Surrogate-model predictions

A single Si vacancy immediately neighbouring a single Au atom replacing Si in 3C-SiC [F-43m] was studied in ML-predicted HSE06 (remark: shallow levels aren't counted), where its 0/-1 thermodynamic level (from VBM) equals 0.89 eV.
A nearest-neighbor pair of a Cl_i interstitial and a Mg_Si substitution in silicon was studied in ML-estimated HSE06 (remark: shallow levels aren't counted), where its transition level above valence band (0/-1) equals 0.52 eV.
Within ML-HSE06, a nearest-neighbor pair of a Si atom occupying an Al site and substitutional In on the Al sublattice in θ-Al2O3 (remark: shallow levels aren't counted) is found to have a location of ε(+1/-1) above the valence band edge of 5.96 eV.
Fe on Si's site next to Hf on Si's site in quartz (SiO2) [P3221] was studied in ML-predicted HSE06 (remark: shallow levels aren't counted), where its +1/0 thermodynamic level (from VBM) equals 0.96 eV.